* K2NaLuP2 (Ibam), (010) surface, from the bulk band edges: ML-r²SCAN+rVV10 E_vac − E_VBM 2.18 eV
* Cs2K3Np3IrO13 (P1, triclinic), (100) surface plane, from the bulk band edges: ML-r2SCAN meta-GGA E_vac − E_VBM 3.14 eV
* SrMnWO6 (P21/m, monoclinic), (001) surface plane, from the bulk band edges: ML-HSE06 hybrid DFT E_vac − E_VBM 5.30 eV
* TiTe2O8 (C2/c, monoclinic), (11-1) surface plane, from the bulk band edges: ML-r2SCAN meta-GGA E_vac − E_VBM 8.57 eV
* Sn2OBr2·H2O (P42, tetragonal), (101) surface plane, from the bulk band edges: ML-HSE06 hybrid DFT E_vac − E_VBM 6.14 eV
* YMoN3 (C2/c, monoclinic), (010) surface plane, from the bulk band edges: ML-r2SCAN meta-GGA E_vac − E_VBM 6.26 eV
* Hf3Sn2Se8 (C2/m, monoclinic), (31-1) surface plane, from the bulk band edges: ML-HSE06 hybrid DFT E_vac − E_VBM 5.38 eV
* In2AlAsS3 (Cm, monoclinic), (112) surface plane, from the bulk band edges: ML-HSE06 hybrid DFT E_vac − E_VBM 6.07 eV
* CuInSnS4 (P4322, tetragonal), (110) surface plane, from the bulk band edges: ML-r²SCAN+rVV10 E_vac − E_VBM 5.80 eV
* C4H6CdN8 (I41/a, tetragonal), (100) surface plane, from the bulk band edges: ML-HSE06 hybrid DFT E_vac − E_VBM 7.61 eV
* Ru2Ga2B2O9 (Pbam, orthorhombic), (100) surface plane, from the bulk band edges: ML-HSE06 hybrid DFT E_vac − E_VBM 6.57 eV
* La2Sn4O11 (C2/c, monoclinic), (100) surface plane, from the bulk band edges: ML-HSE06 hybrid DFT E_vac − E_VBM 6.67 eV
* Na3PSe3S (R3c, rhombohedral), (0001) surface plane, from the bulk band edges: ML-r2SCAN meta-GGA E_vac − E_VBM 4.94 eV
* MnAsO4·H2O (C2/c, monoclinic), (010) surface plane, from the bulk band edges: ML-r²SCAN+U E_vac − E_VBM 7.84 eV
* Ag2N8O21 (C2/m, monoclinic), (100) surface plane, from the bulk band edges: ML-r2SCAN meta-GGA E_vac − E_VBM 7.25 eV
* ordered MgTe0.8S0.2 (Imm2, orthorhombic), (100) surface plane, from the bulk band edges: ML-HSE06 hybrid DFT E_vac − E_VBM 6.24 eV
* NbFeSb half-Heusler, (100) surface plane, from the bulk band edges: ML-HSE06 hybrid DFT E_vac − E_VBM 4.19 eV
* NaFeO2 (P63/mmc, hexagonal), (21-30) surface plane, from the bulk band edges: ML-HSE06 hybrid DFT E_vac − E_VBM 5.17 eV
* K5AgO2Se (P4/mmm, tetragonal), (100) surface plane, from the bulk band edges: ML-HSE06 hybrid DFT E_vac − E_VBM 2.88 eV
* C18H16ZnN14O2 (P-1, triclinic), (2-10) surface plane, from the bulk band edges: ML-HSE06 hybrid DFT E_vac − E_VBM 6.92 eV
* KGdGeS4 (P21, monoclinic), (001) surface plane, from the bulk band edges: ML-HSE06 hybrid DFT E_vac − E_VBM 4.78 eV
* lanarkite-type Pb2O(SeO4), (001) surface plane, from the bulk band edges: ML-HSE06 hybrid DFT E_vac − E_VBM 7.68 eV
* CaS3 (Aea2, orthorhombic), (010) surface plane, from the bulk band edges: ML-HSE06 hybrid DFT E_vac − E_VBM 5.43 eV
* AgZnBSe3 (P23), (211) surface, from the bulk band edges: ML-HSE06 hybrid DFT E_vac − E_VBM 6.39 eV